a (110)-oriented CGa$_{2}$Nb$_{6}$ surface in Fm-3m was studied in ML-r²SCAN, where its surface energy per unit area equals 2.28 J m-2.